Machine-learning estimates, not calculations

quartz (SiO2) in P3221, F_i-K_i pair by ML-predicted HSE06 (remark: shallow levels aren't counted) → ε(+1/0) measured down from the conduction band edge 6.85 eV